formula  functional  energy per unit interface area [J/m²]
H-terminated diamond(001) contacted by ZrNi2Si2  ML-r2SCAN  2.18